Crystal & Space group & Theory & Electronic polarisability [Å³ per formula unit] \\
\hline
BaZnSe$_2$ & Pnma, no. 62 & ML-r²SCAN & 16.5 \\
BaAg$_2$SiS$_4$ & I$\bar{4}$2m, no. 121 & ML-HSE & 26.4 \\
Gd$_2$Ge$_2$O$_7$ & Fm$\bar{3}$m, no. 225 & ML-HSE & 15.1 \\
Ca2GeS4 & Pnma & ML-HSE & 21.5 \\
BaY$_2$Te$_4$ & Pnma, no. 62 & ML-r2SCAN and r2SCAN+rVV10 & 40.8 \\
SrMgMo$_2$O$_8$ & I$\bar{4}$m2, no. 119 & ML-HSE & 17.3 \\
CaMgCu$_2$P$_4$O$_{14}$ & Pnnm, no. 58 & ML-r2SCAN+U and HSE06 & 23.2 \\
NaInSb4 & C2/c & ML-r2SCAN and r2SCAN+rVV10 & 35.2 \\
Sc$_2$MgS$_4$ & Fd$\bar{3}$m, no. 227 & ML-r²SCAN & 22.5 \\
NaCoF$_3$ & Cmcm, no. 63 & ML-r2SCAN+U and HSE06 & 4.06 \\
Ba$_2$VSe$_4$ & P2$_1$/m, no. 11 & ML-r2SCAN+U+rVV10 and HSE06 & 32.1 \\
Li3TaO4 & C2/c & ML-HSE & 8.0 \\
CsH & Fm-3m & ML-r2SCAN and r2SCAN+rVV10 & 5.88 \\
LaV2FeCo4O12 & P21 & ML-r2SCAN+U and HSE06 & 31.4 \\
CaAl$_2$Zn$_3$Ru$_2$O$_{12}$ & C2/m, no. 12 & ML-r2SCAN and HSE06 & 31.0 \\
Sr$_2$V$_3$O$_8$(OH) & P2$_1$/m, no. 11 & ML-HSE & 21.4 \\
Sr$_2$RhTaO$_6$ & P6$_3$/mmc, no. 194 & ML-r²SCAN & 18.4 \\
Pu$_2$S(PS$_4$)$_2$ & Cmce, no. 64 & ML-r2SCAN+U and HSE06 & 46.7 \\
MnHg$_3$Te$_4$ & P1, no. 1 & ML-r2SCAN+U and HSE06 & 47.0 \\
SrLaMnTaO$_6$ & Pc, no. 7 & ML-r2SCAN+U and HSE06 & 16.4 \\
Ti3Mn2V2O14 & I-42m & ML-r2SCAN+U and PBEsol+U & 40.1 \\
FrNaTe & P4/nmm & ML-r2SCAN and r2SCAN+rVV10 & 15.5 \\
Sc$_2$UO$_6$ & P$\bar{3}$1m, no. 162 & ML-r2SCAN+U and HSE06 & 14.5 \\
CaBe$_2$CrN$_4$ & Pmn2$_1$, no. 31 & ML-r²SCAN & 12.6 \\
Rb$_2$Ba$_3$SiH$_{12}$N$_8$ & P1, no. 1 & ML-HSE & 33.3 \\
Ag$_2$CaSiS$_4$ & I$\bar{4}$2m, no. 121 & ML-HSE & 25.3 \\
LiIrSO & P$\bar{1}$, no. 2 & ML-HSE & 8.4 \\
TiNBr & Pmmn, no. 59 & ML-HSE & 8.9 \\
BaMnCr$_2$O$_8$ & R$\bar{3}$, no. 148 & ML-HSE & 19.5 \\
Th$_3$P$_4$ & I$\bar{4}$3d, no. 220 & ML-r²SCAN & 32.6 \\
YLuB4O10 & C2/c & ML-r²SCAN & 18.3 \\
AgV$_2$O$_5$ & Cmc2$_1$, no. 36 & ML-r2SCAN+U and HSE06 & 15.1 \\